A fitted model's guesses for real and hypothetical materials (not first-principles results):

| compound | space group | case | theory | remark | result |
|---|---|---|---|---|---|
| C6H6Li2O6 | C2/m | (110) surface, from the bulk band edges | ML-HSE06 | - | ionisation energy 6.91 eV |
| Cu₆AlSe₈ | Fm3̄m, cubic | - | ML-r²SCAN | - | bulk modulus B_0 71 GPa |
| K₂Al₃InGa₂Br₈ | P2/m, monoclinic | - | ML-r2SCAN+rVV10 | - | hole effective mass m_h* 1.06 mₑ |
| CaZn(CO₃)₂ | R3̄, rhombohedral | substitutional Li impurity at the Zn site (Li(Zn)) | ML-r2SCAN with HSE06 band edges | further charges may be stable | (1-/0) level relative to the valence band maximum 1.40 eV |
| SiTeO | P2₁/c, monoclinic | - | an ML model of an optimally tuned hybrid with spin-orbit coupling | - | estimated electronic band gap 3.51 eV |
| PtSe₂ monolayer supported on ZrTe₂ | - | - | ML-r2SCAN+rVV10 with HSE06 band edges | this method failed a lab check | electron injection barrier 0.90 eV |
| Cu₄SiP₈ | I4₁/a, tetragonal | substitutional Ge impurity at the P site (Ge(P)), in the growth that favours it most | ML-r2SCAN with HSE06 band edges | further charges may be stable | formation energy with the Fermi level at midgap 0.43 eV |
| MgZnSe₂ | P3m1, trigonal | Mg_Zn–Zn_Mg double antisite, charge: 0 | ML-r²SCAN | - | site-exchange energy for two neighboring atoms -0.10 eV |
| TiSn₇O₁₆ | Immm, orthorhombic | substitutional Zn impurity at the Sn site (Zn(Sn)) | ML-r2SCAN with HSE06 band edges | further charges may be stable | (1-/0) level relative to the valence band maximum 0.84 eV |
| Ba₂PdAs₂ | C2/m, monoclinic | - | ML-r2SCAN+rVV10 | - | E_form -1.13 eV per atom |
| Zn3InGaO6 | R3m | - | ML-r²SCAN | without LO-TO splitting | highest phonon wavenumber at q = 0 (without LO–TO splitting) 643 cm⁻¹ |
| monoclinic HgCdO₂(111̄) on top of cubic K₂Te(110) | - | - | ML-r2SCAN+rVV10 with HSE06 band edges | - | valence band step from K₂Te to HgCdO₂ -0.81 eV |
| Be₃MoN₄ | Pmn2₁, orthorhombic | (010)-oriented surface, from the bulk band edges | ML-HSE06 | - | ionisation energy 6.65 eV |
| Ca2TeSe | I-42d | Bi on Se's site, in the growth that favours it most | ML-r2SCAN with HSE06 band edges | further charges may be stable | formation energy with the Fermi level at midgap 1.44 eV |
| glassy Si₀.₅₈Ta₀.₃₆Al₀.₀₆O₀.₆₂₄N₁.₀₁₈ | - | - | ML-r2SCAN+rVV10 | a learned potential made the glass | formation energy -1.78 eV per atom |
| RuGa/α-Ga₂O₃(112̄0) | - | - | ML-r²SCAN | - | interface energy E_int 1.36 J/m2 |
| Fm-3m Al(110) on P42/mnm NiF2(100) | - | - | ML-r2SCAN+rVV10 | this method failed a lab check | interfacial work of separation 1.17 J/m2 |
| Ba₃Co₄Sn₄ | P4/nmm, tetragonal | - | ML-r²SCAN | - | electrical resistivity at 300 K 121 μΩ-cm |
| Cd₀.₈₁₂₅Mg₀.₁₈₇₅Se/In₀.₄₃₇₅Al₀.₁₈₇₅Ga₀.₃₇₅As₀.₃₇₅P₀.₆₂₅ on In₀.₆₂₅Al₀.₃₇₅As(001) | - | - | ML-HSE06 with spin–orbit coupling | this method failed a lab check | valence band step from In₀.₄₃₇₅Al₀.₁₈₇₅Ga₀.₃₇₅As₀.₃₇₅P₀.₆₂₅ to Cd₀.₈₁₂₅Mg₀.₁₈₇₅Se -0.71 eV |
| A15 W | - | dilute N dopant | ML-r²SCAN | - | solution energy E_sol (elemental solute reference) 1.70 eV |
| SrS₃ | Aea2, orthorhombic | - | ML-r2SCAN+rVV10 | without LO-TO splitting | highest phonon wavenumber at q = 0 (without LO–TO splitting) 482 cm⁻¹ |
| Sr₁₂InPt₆Rh₄Pb₅ | R3m, rhombohedral | - | ML-r²SCAN | - | plasma frequency 1.95 eV |
| amorphous Nb75Ta25 oxide | - | - | ML-r²SCAN | a learned potential made the glass | low-frequency dielectric constant 23.0 |
| Zn2PAsTe2 | P21 | - | ML-r2SCAN+rVV10 | - | isotopically pure average lattice thermal conductivity at 300 K (r2SCAN, BTE) 5.8 W m-1 K-1 |
| ZnTc2O8 | P-3m1 | - | ML-r2SCAN+U+rVV10 | - | E_form -1.50 eV per atom |
| largely disordered Y₃W/a-HfO₂, with 4.5 O/nm² at the interface | - | - | ML-r²SCAN | a learned potential made the glass | W_sep (unrelaxed) 3.91 J/m2 |
| glassy 59.2TiO₂–26.8Ta₂O₅–14.1Bi₂O₃ (mol%) | - | - | ML-r2SCAN with HSE06's shift | a learned potential made the glass; this method failed a lab check | estimated optical gap E_opt from Tauc extrapolation 4.02 eV |
| CuAgZn₂ | P4mm, tetragonal | neutral missing Zn atom (v(Zn)), Zn-rich | ML-r²SCAN | - | formation energy 0.55 eV |
| Cu₂InGaSeS₃ | P1, triclinic | - | ML-r²SCAN | - | electronic contribution to the dielectric constant from r2SCAN 8.3 |
| Si₀.₅₆₂₅Ge₀.₃₁₂₅Sn₀.₁₂₅/In₀.₁₂₅Ga₀.₈₇₅P on InP(001) | - | - | ML-HSE06 with spin–orbit coupling | this method failed a lab check | conduction band step from Si₀.₅₆₂₅Ge₀.₃₁₂₅Sn₀.₁₂₅ to In₀.₁₂₅Ga₀.₈₇₅P 0.26 eV |
| Hf₃Co₇Fe₂ | R3̄m, rhombohedral | - | ML-r²SCAN | - | plasma frequency 2.76 eV |
| Ga2SiS | I-42d | As on Si's site | ML-r2SCAN with HSE06 band edges | further charges may be stable | (1-/0) level relative to the valence band maximum 1.78 eV |